Surrogate-model predictions

Im-3m Mo(100) on Fm-3m Yb(100) | surrogate r²SCAN+rVV10 | work of separation 2.4 J/m²
B6As(10-11) deposited on Te(10-10) | surrogate r²SCAN+rVV10 | work of separation 1.7 J/m²
In(101) deposited on LaRh(111) | surrogate r²SCAN+rVV10 | work of separation 1.9 J/m²
CaTi2O4(010) deposited on K2PtCl6(100) | surrogate r²SCAN+rVV10 (remark: this method failed a lab check: work of separation) | work of separation 1.2 J/m²
Fe(110)/Y-terminated YB2(11−21) stack | surrogate r²SCAN+rVV10 (remark: this method has passed no lab check, and failed one on pairs that react) | work of separation 2.9 J/m²
P63/mmc Hf(10-10) on Fm-3m SrO(100) | surrogate r²SCAN+rVV10 (remark: this method failed a lab check: work of separation) | work of separation 1.5 J/m²
Mo2N(100) deposited on MgPd(110) | surrogate r²SCAN+rVV10 | work of separation 2.6 J/m²
monoclinic HfO2(10-1) deposited on MgV2O6(001) | surrogate r²SCAN+rVV10 | work of separation 1.6 J/m²
YH2(110) deposited on LiBr(110) | surrogate r²SCAN+rVV10 (remark: this method failed a lab check: work of separation) | work of separation 0.8 J/m²
Ru5Si3(010) deposited on ScGe2(010) | surrogate r²SCAN+rVV10 | work of separation 3.8 J/m²
Hf3Si2(100) deposited on GeSe(100) | surrogate r²SCAN+rVV10 (remark: this method failed a lab check: work of separation) | work of separation 2.5 J/m²
FeNi3(111) deposited on CaPdF6(01-12) | surrogate r²SCAN+rVV10 (remark: this method failed a lab check: work of separation) | work of separation 1.9 J/m²